Compound & Symmetry & Case & Method & VBM depth below vacuum [eV] \\
\hline
(10-3)-oriented monoclinic BaV3O8 surface & #11 & - & ML-r2SCAN+U & 6.19 \\
(102)-oriented tetragonal GeSe2 surface & #122 & - & ML-r2SCAN+rVV10 & 5.85 \\
(11-2)-oriented monoclinic Sc7CrV8O32 surface & #5 & - & ML-DFT-r2SCAN & 6.63 \\
(111)-oriented monoclinic Al2SiO5 surface & #15 & - & ML-DFT-r2SCAN & 7.15 \\
(10-12)-oriented trigonal SrCa2O3 surface & #164 & - & ML-DFT-r2SCAN & 4.02 \\
(100)-oriented orthorhombic K2CaSiO4 surface & #29 & - & ML-r2SCAN+rVV10 & 4.04 \\
K3AlSe3 & P213 & (201) surface & ML-DFT-r2SCAN & 3.71 \\
(221)-oriented orthorhombic MgBe2O2S surface & #36 & - & ML-r2SCAN+rVV10 & 6.28 \\
BYAl2O6 & Pmc21 & (010) surface & ML-DFT-r2SCAN & 6.59 \\
(-112)-oriented triclinic Na2BaTiSe4 surface & #2 & - & ML-DFT-r2SCAN & 5.04 \\
(010)-oriented monoclinic MnSr2O3 surface & #9 & - & ML-DFT-r2SCAN & 2.44 \\
ThHf2N4 & Cmcm & (130) surface & ML-DFT-r2SCAN & 3.34 \\
(100)-oriented tetragonal Sr2TaGaAs4 surface & #82 & - & ML-DFT-r2SCAN & 4.65 \\
(0001)-oriented rhombohedral AlGeSe3 surface & #148 & - & ML-r2SCAN+rVV10 & 6.16 \\
(010)-oriented orthorhombic Sr3CaBi8O16 surface & #32 & - & ML-DFT-r2SCAN & 5.15 \\
GaTa4Te8 & R3m & (11-20) surface & ML-r2SCAN+rVV10 & 4.81 \\